Estimates, from a fitted model

Reminder to self: ML-estimated rigidity of Nd4O3N2 = 65 GPa.
Bear in mind that SnCd2 has an ML-estimated shear modulus of 16.9 GPa.
The room-temperature ML-estimated shear modulus of Cu6SiGe4 comes to 43.0 GPa.